crystal  method  remark  conduction band lineup (second layer measured from the first layer) [eV]
β-Al0.75In0.25GaO3/β-Al0.75Ga1.25O3 on β-Lu0.5Ga1.5Te3(−201)  an ML model of a dielectric-dependent hybrid with spin–orbit coupling  this method failed a lab check  0.1
junction between BaxCa1−xHfO3 (x = 0.5) and BaSnO3 on a (001) BaTiO3 substrate  an ML model of a dielectric-dependent hybrid with spin–orbit coupling  this method failed a lab check  -2.7
Ba0.5Sr0.5TiO3/BiScO3 on PbSnO3(001)  an ML model of a dielectric-dependent hybrid with spin–orbit coupling  this method failed a lab check  0.7
PbHfO3/SrZrO3 on NdScO3(001)  an ML model of a dielectric-dependent hybrid with spin–orbit coupling  this method failed a lab check  1.3
junction between Ca0.5Pb0.5Hf0.25Sn0.75O3 and PbZrxTi1−xO3 (x = 0.5) on a (001) KNbO3 substrate  an ML model of a dielectric-dependent hybrid with spin–orbit coupling  this method failed a lab check  -0.8
junction between NaTaO3 and SrSnxTi1−xO3 (x = 0.5) on a (001) SrTiO3 substrate  an ML model of a dielectric-dependent hybrid with spin–orbit coupling  this method failed a lab check  0.9
PbZr0.5Hf0.5O3/BaTiO3 on KTaO3(001)  an ML model of a dielectric-dependent hybrid with spin–orbit coupling  this method failed a lab check  -0.4
junction between CaHfxTi1−xO3 (x = 0.5) and SrGeO3 on a (001) SrGeO3 substrate  an ML model of a dielectric-dependent hybrid with spin–orbit coupling  this method failed a lab check  -2.4